Predictions of a model fitted to DFT for real and hypothetical materials (not simulated directly).

compound & symmetry & case & method & remark & result \\
\hline
NaAgO2 & P21/c & - & ML-r²SCAN+U+rVV10 & - & modulus of elasticity in shear 33.2 GPa \\
C$_6$H$_4$S$_4$ & I4$_1$/amd & - & ML-HSE06 hybrid DFT & - & predicted E$_g$ 2.63 eV \\
amorphous (ZnO)$_{0.73}$(SnO$_2$)$_{0.212}$(Ga$_2$O$_3$)$_{0.058}$ & - & - & ML-r²SCAN+rVV10 & a learned potential made the glass & elastic modulus (E) 105 GPa \\
AlGaAs (93.75% Al)/In$_{0.75}$Al$_{0.1875}$Ga$_{0.0625}$As heterostructure grown on InP(001) & - & - & ML-HSE06 with spin–orbit coupling & this method failed a lab check & conduction-band edge of In$_{0.75}$Al$_{0.1875}$Ga$_{0.0625}$As above that of Al$_{0.9375}$Ga$_{0.0625}$As -0.55 eV \\
monolayer SnO on graphite & - & - & ML-r²SCAN+rVV10 with HSE06 band edges & this method failed a lab check & Schottky barrier height for electrons 2.38 eV \\
samarium yttrium manganese telluride SmYMn$_2$Te$_5$ & Immm & - & ML-r²SCAN+rVV10 & - & bulk modulus K 49.6 GPa \\
Ho$_3$N$_2$Se & P6$_3$/mmc & - & ML-r2SCAN meta-GGA & - & heat of formation -2.01 eV atom⁻¹ \\
intermetallic RbBaBi & P$\bar{6}$2m & temperature: 300 & ML-r2SCAN meta-GGA & - & average lattice thermal conductivity κ$_L$ at 300 K without isotope scattering (Boltzmann transport equation, r2SCAN) 0.68 W/(m K) \\
La$_2$Mg$_4$As$_3$P & P$\bar{4}$m2 & - & ML-r2SCAN meta-GGA & - & modulus of elasticity in shear 34.0 GPa \\
intermetallic Mg$_8$FeAu$_6$ & I$\bar{4}$ & - & ML-r2SCAN meta-GGA & - & modulus of elasticity in shear 27.6 GPa \\
manganese phosphide Mn$_2$P & Pm & - & ML-r2SCAN meta-GGA & - & modulus of elasticity in shear 75 GPa \\
amorphous Si81Zr16P3 oxide & - & - & ML-r²SCAN+rVV10 & a learned potential made the glass & elastic modulus (E) 65 GPa \\